Estimated by a model fitted to DFT

- rhombohedral LaAlO3 in R-3c, nearest-neighbor pair of As in place of one O atom and Ag substituting for Al: ML-HSE06 (remark: shallow levels aren't counted) -1/-2 level, VBM-referenced 2.69 eV
- Mo, In on the Mo site paired with a Mo vacancy, bcc: surrogate r2SCAN rate-limiting migration barrier 1.72 eV
- B3 AlAs, V_Al-F_i pair: ML-predicted HSE06 stabilization energy of the pair in v_Al(0) + F_i(-1) → v_Al–F_i(-1) 1.1 eV
- romarchite (SnO), complex of indium on the tin site and silicon at a tin site: ML-HSE06 binding energy associated with In_Sn(-1) + Si_Sn(0) + h⁺ → In_Sn–Si_Sn(0) 0.14 eV